{"compound": "Rh2Co4Al6YAc2", "space_group": "No. 123", "method": "ML-r2SCAN", "shear modulus [GPa]": 53}
{"compound": "melt-quenched amorphous SiO2-ZrO2-HfO2 (molar ratio 50:46:4)", "method": "ML-r2SCAN", "remark": "a learned potential made the glass", "static dielectric constant": 10.5}
{"compound": "Al3SeBr7", "space_group": "No. 156", "method": "ML-HSE06", "predicted band gap [eV]": 4.22}
{"compound": "a-Al0.7Ta0.3O1.8 on top of silicon", "method": "ML-r²SCAN with hybrid band edges", "remark": "a learned potential made the glass; this method failed a lab check", "electron barrier [eV]": 1.14}
{"compound": "intermetallic Ti3OsIr", "space_group": "No. 148", "system": "(10-11) face", "method": "ML-r2SCAN", "work function [eV]": 3.61}
{"compound": "Hf2Zr2Te9Se9", "space_group": "R3", "method": "ML-r²SCAN+rVV10", "hole mass [m_e]": 0.79}
{"compound": "Ni4H5IrC2", "space_group": "No. 123", "method": "ML-r2SCAN", "predicted band gap [eV]": 0.00}
{"compound": "ordered Sb2Se2.25S0.75", "space_group": "No. 2", "system": "Ca at the Sb position", "method": "an ML model of the study of a defect (r²SCAN+rVV10, against HSE06's band edges)", "remark": "further charges may be stable", "defect's formation energy in mid-gap, under the growth that favours it [eV]": 0.40}
{"compound": "β-AlGaO3/β-(AlxGa1−x)2O3 (x = 0.75) heterojunction, pseudomorphic on β-Ga2O3(010)", "method": "an ML model of a dielectric-dependent hybrid+SOC", "remark": "this method failed a lab check", "hole barrier from the first layer into the second [eV]": 0.13}
{"compound": "MgOF3", "space_group": "C2/c", "method": "ML-HSE06", "electronic permittivity": 2.08}
{"compound": "ScOCl", "space_group": "P4/nmm", "system": "interstitial Sc", "method": "ML-DD-RSH-CAM", "remark": "further charges may be stable", "transition level above valence band (0/-1) [eV]": 6.58}
{"compound": "rhenium in copper at 700 K", "method": "ML-r2SCAN", "free energy of segregation to grain boundaries [eV]": -0.26}
{"compound": "cubic lead sulfide (100)/tin selenide (010) [Cmcm] interface", "method": "ML-r²SCAN+rVV10 with HSE06 band edges", "valence offset (film less substrate) [eV]": -0.16}
{"compound": "K2MgH4 (potassium magnesium hydride)", "space_group": "No. 139", "system": "Al at the Mg position", "method": "ML-r²SCAN with HSE06 band edges", "remark": "further charges may be stable", "transition level above valence band (+1/0) [eV]": 3.95}
{"compound": "InxGa1−xSb (x = 0.4375)/indium arsenide heterojunction, pseudomorphic on GaSb(001)", "method": "ML-HSE06+SOC", "remark": "this method failed a lab check", "electron barrier from the first layer into the second [eV]": -0.78}
{"compound": "TmZr7Pd8Ge8", "space_group": "F-43m", "method": "ML-r2SCAN", "formation energy [eV per atom]": -0.88}